Surrogate-model predictions for possibly hypothetical materials (not simulated directly).

bct In, dilute solid solution of chromium | ML-DFT-r2SCAN | heat of solution from its element 0.83 eV
Ir in Fm-3m, dilute solid solution of titanium | ML-DFT-r2SCAN | heat of solution from its element -2.86 eV
Mn in P4<sub>1</sub>32, dilute solid solution of lanthanum | ML-DFT-r2SCAN | heat of solution from its element 1.91 eV
Zr in P6<sub>3</sub>/mmc, dilute solid solution of copper | ML-DFT-r2SCAN | heat of solution from its element 0.58 eV